Estimated by a model fitted to DFT

[ML-HSE06 hybrid DFT] monoclinic HfO2, nitrogen–cobalt complex (N_O–Co_i): binding energy (positive if they attract) (N_O(-1) + Co_i(-1) → N_O–Co_i(-2)) = 0.1 eV
[estimated HSE06 hybrid DFT] cubic diamond (C), vacancy–sodium complex (V_C–Na_i): binding energy (positive if they attract) (between neutral defects) = 7.33 eV
[ML-predicted HSE06 hybrid DFT] 2H-MoS2 (P63/mmc), calcium–rhenium complex (Ca_Mo–Re_Mo): binding energy (positive if they attract) (Fermi level at the valence band's top) = 0.5 eV
[ML-estimated HSE06 hybrid DFT] ordered Hf0.5Zr0.5O2 (Pc), magnesium–magnesium complex (Mg_Hf–Mg_Zr), ordered alloy phase: binding energy (positive if they attract) (between neutral defects) = 1.54 eV
[surrogate HSE06 hybrid DFT] HfSiO4 (I41/amd), carbon–lanthanum complex (C_Si–La_Hf): binding energy (positive if they attract) (C_Si(+1) + La_Hf(-1) → C_Si–La_Hf(0)) = 1.06 eV
[estimated HSE06 hybrid DFT] zinc-blende ZnSe, nitrogen–niobium complex (N_Se–Nb_Zn): binding energy (positive if they attract) (N_Se(-1) + Nb_Zn(+1) → N_Se–Nb_Zn(0)) = 0.82 eV
[ML-estimated HSE06 hybrid DFT] m-ZrO2, aluminum–nickel complex (Al_Zr–Ni_Zr): binding energy (positive if they attract) (Al_Zr(-1) + Ni_Zr(-3) → Al_Zr–Ni_Zr(-4)) = -0.07 eV
[ML-estimated HSE06 hybrid DFT] cubic BN, fluorine–gallium complex (F_N–Ga_B): binding energy (positive if they attract) (F_N(-1) + Ga_B(0) → F_N–Ga_B(-1)) = 2.32 eV
[ML-HSE06 hybrid DFT] wurtzite AlN (P63mc), oxygen–oxygen complex (O_N–O_N): binding energy (positive if they attract) (O_N(+1) + O_N(+1) → O_N–O_N(+2)) = -0.59 eV
[ML-predicted HSE06 hybrid DFT] α-GaN, phosphorus–titanium complex (P_N–Ti_Ga): binding energy (positive if they attract) (P_N(0) + Ti_Ga(+1) → P_N–Ti_Ga(+1)) = 0.08 eV
[surrogate HSE06 hybrid DFT] 4H-SiC, magnesium–selenium complex (Mg_Si–Se_C): binding energy (positive if they attract) (Fermi level at the valence band's top) = 0.92 eV
[ML-predicted HSE06 hybrid DFT] diamond cubic Si (Fd-3m), Mg on Si's site next to interstitial C: binding energy (positive if they attract) (Mg_Si(-1) + C_i(0) → Mg_Si–C_i(-1)) = 1.64 eV
[ML-HSE06 hybrid DFT] rutile SnO2 (P42/mnm), Fe on Sn's site next to Li on Sn's site: binding energy (positive if they attract) (Fe_Sn(+1) + Li_Sn(-1) → Fe_Sn–Li_Sn(0)) = 1.29 eV
[estimated HSE06 hybrid DFT] InGaZnO4 (P2/m), cadmium–silicon complex (Cd_Zn–Si_O), ordered alloy phase: binding energy (positive if they attract) (Cd_Zn(0) + Si_O(+4) → Cd_Zn–Si_O(+4)) = 0.29 eV
[ML-estimated HSE06 hybrid DFT] α-quartz SiO2 (P3221), Ga on Si's site next to interstitial H: binding energy (positive if they attract) (Fermi level at mid-gap) = 1.81 eV
[ML-HSE06 hybrid DFT] zircon-type ZrSiO4, phosphorus–tantalum complex (P_Si–Ta_Zr): binding energy (positive if they attract) (between neutral defects) = 1 eV
[ML-predicted HSE06 hybrid DFT] 2H-WSe2, boron–phosphorus complex (B_W–P_W): binding energy (positive if they attract) (B_W(-1) + P_W(+1) → B_W–P_W(0)) = 0.51 eV
[ML-HSE06 hybrid DFT] β-Si3N4 (P63/m), Ti on Si's site next to Zr on Si's site: binding energy (positive if they attract) (Ti_Si(-1) + Zr_Si(0) → Ti_Si–Zr_Si(-1)) = 0.21 eV
[ML-estimated HSE06 hybrid DFT] theta-Al2O3 (C2/m), silicon–tin complex (Si_Al–Sn_Al): binding energy (positive if they attract) (Fermi level at mid-gap) = -0.48 eV
[surrogate HSE06 hybrid DFT] rutile GeO2 (P42/mnm), Fe on Ge's site next to S on O's site: binding energy (positive if they attract) (Fe_Ge(0) + S_O(+4) → Fe_Ge–S_O(+4)) = 1.67 eV
[ML-HSE06 hybrid DFT] CuAu-I ordered In0.5Ga0.5As, molybdenum–zinc complex (Mo_In–Zn_Ga), ordered alloy phase: binding energy (positive if they attract) (Fermi level at mid-gap) = 0.27 eV
[ML-estimated HSE06 hybrid DFT] bixbyite In2O3 (Ia-3), lithium–magnesium complex (Li_In–Mg_In): binding energy (positive if they attract) (between neutral defects) = 1.18 eV
[ML-predicted HSE06 hybrid DFT] sinoite (Si2N2O), carbon–tellurium complex (C_N–Te_O): binding energy (positive if they attract) (C_N(-1) + Te_O(0) → C_N–Te_O(-1)) = 0.27 eV
[surrogate HSE06 hybrid DFT] zinc-blende GaAs (F-43m), C on As's site next to K on Ga's site: binding energy (positive if they attract) (Fermi level at the conduction band's bottom) = -0.27 eV